Q: What does ML-r2SCAN+rVV10 give for the (011̄8) facet of AgInPd₂O₄ (R3̄m, rhombohedral)?
A: The surface energy σ is 1.28 J/m^2.

Task: estimate the ML-r2SCAN+U result for the (112) facet of Ca₅V₂O₁₀ (P2₁/c, monoclinic).
Answer: surface energy σ 0.72 J/m^2

Q: What does ML-r²SCAN give for the (101) facet of Th₂Cu₂Sn (Cmmm, orthorhombic)?
A: The surface energy σ is 1.18 J/m^2.

Q: What does ML-r²SCAN give for the (112̄3) facet of ordered ScMg₀.₂₅Zn₀.₇₅ (R3̄m, rhombohedral)?
A: The surface energy σ is 1.46 J/m^2.

Q: What does ML-r2SCAN+U+rVV10 give for the (011̄) facet of Ta₈Ti₃GeO₂₈ (P1̄, triclinic)?
A: The surface energy σ is 1.23 J/m^2.

Q: What does ML-r²SCAN give for the (103) facet of Ta₅Ge₃ (I4/mcm, tetragonal)?
A: The surface energy σ is 2.25 J/m^2.

Task: estimate the ML-r²SCAN result for the (110) facet of Rb₃NiO₄ (P2₁/c, monoclinic).
Answer: surface energy σ 0.31 J/m^2

Task: estimate the ML-r2SCAN+rVV10 result for the (102) facet of ordered Li₀.₅Na₀.₅Cl₂ (P2₁/c, monoclinic).
Answer: surface energy σ 0.23 J/m^2